ML-r2SCAN+rVV10 shifted to the HSE06 gap predicts that Li2CaCdBr6 [R3] has a direct-transition absorption coefficient α(589 nm) of 0.0 per μm.
ML-r2SCAN predicts that Ni2MgSb [I4/mmm] has a dip reflectivity R_dip of 41.8 %.